Machine-learning estimates, not calculations

When Al(111) on Ga2O3(010) (β-gallia structure) is calculated with surrogate r²SCAN+rVV10 (remark: this method failed a lab check: a work of adhesion's change between two substrates), the W_sep is 2.19 J/m2.
When face-centered cubic Ag(111) grown on C49 ZrSi2(001) is calculated with surrogate r²SCAN+rVV10, the W_sep is 1.99 J/m2.
When the V(110)/Mg-terminated KMgF3(001) (cubic perovskite type) interface is calculated with surrogate r²SCAN+rVV10 (remark: this method failed a lab check: a work of adhesion's change between two substrates), the W_sep is 0.62 J/m2.
When Ca(111) on BeAl2O4(100) (olivine structure) is calculated with surrogate r²SCAN+rVV10 (remark: this method failed a lab check: a work of adhesion's change between two substrates), the W_sep is 1.99 J/m2.
When P-3m1 BaMg2P2(0001) on R-3m KNdS2(0001) is calculated with surrogate r²SCAN+rVV10, the W_sep is 0.37 J/m2.
We ran surrogate r²SCAN+rVV10 on tetragonal MnGa(001) grown on cubic LaPt2(111) and found that its W_sep is 2.85 J/m2.
We ran surrogate r²SCAN+rVV10 on R-3m KHoS2(10-14) on Pna21 ZnGeN2(010) and found that its W_sep is 0.86 J/m2.
We ran surrogate r²SCAN+rVV10 on Hf(0001) on SiO2(111) (α-cristobalite structure) (remark: this method failed a lab check: a work of adhesion's change between two substrates) and found that its W_sep is 2.16 J/m2.
We ran surrogate r²SCAN+rVV10 on rhombohedral NiCl2(0001) grown on tetragonal CuInSe2(101) and found that its W_sep is 0.21 J/m2.
When Nb(110) on O-ended PtCoO2(0001) (delafossite structure) is calculated with surrogate r²SCAN+rVV10 (remark: this method has passed no lab check, and failed one on pairs that react), the W_sep is 5.03 J/m2.
We ran surrogate r²SCAN+rVV10 on delafossite PtCoO2(0001) grown on orthorhombic SrCaGe(001) (remark: this method failed a lab check: work of separation) and found that its W_sep is 3.67 J/m2.
We ran surrogate r²SCAN+rVV10 on P4/mmm CuAu(110) on Fddd RuGa2(111) (remark: this method failed a lab check: work of separation) and found that its W_sep is 2.56 J/m2.